Machine-learning estimates, not calculations

[ML-predicted HSE06] SnO, Mo_int [+3], tetragonal: migration energy = 1.34 eV